Machine-learning estimates, not calculations

At the estimated r2SCAN level, interstitial Re diffusion in zinc-blende GaAs (F-43m) (singly positive) shows a migration barrier of 1.08 eV.

According to ML-estimated r2SCAN, diffusion of the Ba_Al-V_Al complex in θ-Al2O3 (C2/m) (net charge -4) has a migration barrier of 2.98 eV.

At the surrogate r2SCAN level, diffusion of the Sn_Ca-V_Ca complex in fluorite-type CaF2 (Fm-3m) (net charge 0) shows a migration barrier of 2.49 eV.

According to ML-HSE06, diffusion of the As_O-V_O complex in hexagonal La2O3 (P-3m1) (singly negative) has a migration barrier of 2.93 eV.

According to ML-r2SCAN, interstitial As diffusion in bixbyite In2O3 (Ia-3) (singly positive) has a migration barrier of 1.21 eV.

According to estimated r2SCAN, interstitial La diffusion in zinc-blende BN (F-43m) (triply positive) has a migration barrier of 2.93 eV.

At the ML-r2SCAN level, Br migration by the interstitial mechanism in BeO (P63mc) (wurtzite, charge +1) shows a migration barrier of 1.7 eV.

At the estimated HSE06 level, diffusion of the As_Sc-V_Sc complex in bixbyite Sc2O3 (Ia-3) (singly negative) shows a migration barrier of 2.68 eV.

At the ML-estimated HSE06 level, interstitial Mo diffusion in zinc-blende ZnS (F-43m) (doubly positive) shows a migration barrier of 1.19 eV.

At the ML-r2SCAN level, W migration by the interstitial mechanism in SiC (F-43m) (3C, charge +2) shows a migration barrier of 1.9 eV.

According to ML-predicted r2SCAN, interstitial Ag diffusion in diamond-cubic C (Fd-3m) (net charge 0) has a migration barrier of 1.78 eV.

At the ML-r2SCAN level, interstitial W diffusion in rutile SnO2 (P4_2/mnm) (doubly positive) shows a migration barrier of 1.37 eV.

According to ML-estimated r2SCAN, Al migration by the interstitial mechanism in Si (Fd-3m) (diamond-cubic, charge +3) has a migration barrier of 0.93 eV.

According to surrogate r2SCAN, Se migration by the vacancy mechanism in ZnTe (F-43m) (zinc-blende, on Te's site, paired with a vacancy of Te, charge -2) has a migration barrier of 2.24 eV.

According to ML-r2SCAN, interstitial B diffusion in tetragonal ZrO2 (P4_2/nmc) (singly positive) has a migration barrier of 1.36 eV.

At the ML-HSE06 level, interstitial Ru diffusion in zinc-blende InP (F-43m) (net charge +4) shows a migration barrier of 1.98 eV.